Approximate values from a learned model for known or invented materials

We ran ML-r2SCAN+rVV10 with HSE06 band edges on P4/nmm LaOF(101) on Fm-3m PbTe(110) and found that its valence-band edge of the film above that of the substrate is -2.70 eV.
When monoclinic MgV$_2$O$_6$(10-1) with a cubic PbTe(111) overlayer is calculated with ML-r2SCAN+rVV10 with HSE06 band edges, the valence-band edge of the film above that of the substrate is 3.57 eV.
We ran ML-r2SCAN+rVV10 with HSE06 band edges on F-43m CdSe(110) on Fm-3m NaCl(110) and found that its valence-band edge of the film above that of the substrate is 2.57 eV.
We ran ML-r2SCAN+rVV10 with HSE06 band edges on zinc-blende BeTe(110) with an orthorhombic MoO$_3$(100) overlayer and found that its valence-band edge of the film above that of the substrate is -2.90 eV.
We ran ML-r2SCAN+rVV10 with HSE06 band edges on tetragonal Si$_3$Ge(110) [diamond structure (100)] with a SiO$_2$(101) (I-42d) overlayer and found that its valence-band edge of the film above that of the substrate is -4.46 eV.
When Fd-3m ZnAl2S4(111) on Pm-3m BaSnO3(100) is calculated with ML-r2SCAN+rVV10 with HSE06 band edges, the valence-band edge of the film above that of the substrate is 1.14 eV.
When orthorhombic Gd$_3$NbO$_7$(100) with a chalcopyrite MgGeAs$_2$(100) overlayer is calculated with ML-r2SCAN+rVV10 with HSE06 band edges (remark: 4f levels left out), the valence-band edge of the film above that of the substrate is 3.30 eV.
We ran ML-r2SCAN+rVV10 with HSE06 band edges on sulvanite-type Cu$_3$TaTe$_4$(110) with a hexagonal MoSe$_2$(0001) overlayer and found that its valence-band edge of the film above that of the substrate is -0.70 eV.
We ran ML-r2SCAN+rVV10 with HSE06 band edges on marcasite-type OsSb$_2$(110) with a cubic PbSe(100) overlayer and found that its valence-band edge of the film above that of the substrate is 0.47 eV.
When R3c BiFeO3(11-20) on Pm-3m SrZrO3(100) is calculated with ML-r2SCAN+rVV10 with HSE06 band edges, the valence-band edge of the film above that of the substrate is 0.31 eV.
When tetragonal K$_2$HgO$_2$(001) with a trigonal Ge$_2$Sb$_2$Te$_5$(0001) overlayer is calculated with ML-r2SCAN+rVV10 with HSE06 band edges, the valence-band edge of the film above that of the substrate is 0.36 eV.
When rhombohedral Al$_2$O$_3$(01-12) with a half-Heusler LiZnN(100) overlayer is calculated with ML-r2SCAN+rVV10 with HSE06 band edges, the valence-band edge of the film above that of the substrate is 2.99 eV.
When P212121 BaGeO3(001) on P42/mnm MgF2(100) is calculated with ML-r2SCAN+rVV10 with HSE06 band edges, the valence-band edge of the film above that of the substrate is 2.71 eV.
We ran ML-r2SCAN+rVV10 with HSE06 band edges on R3c ZnSnO3(11-20) on Pm-3m RbHgF3(100) and found that its valence-band edge of the film above that of the substrate is -0.39 eV.
We ran ML-r2SCAN+rVV10 with HSE06 band edges on tetragonal CuInS$_2$(110) with a cubic Li$_2$S(111) overlayer and found that its valence-band edge of the film above that of the substrate is -1.24 eV.
We ran ML-r2SCAN+rVV10 with HSE06 band edges on tetragonal CuInSe$_2$(110) with a tetragonal MgF$_2$(100) overlayer, lattice match 2 and found that its valence-band edge of the film above that of the substrate is -6.01 eV.